Estimates, from a fitted model

Columns: ML-estimated ε_0; ML-estimated characteristic Debye temperature [K]
K2TeF6: 7.7, 230
InPO3: 9.1, 280
NbBi2Se4Br13O17: 8.4, 160
Zr3HfO8: 24.2, 530
La3TiGaO8: 27.6, 420
KCsCl2: 5.7, 180
Ge0.96Sn0.04S2: 8.0, 240
CeTiPO6: 17.3, 490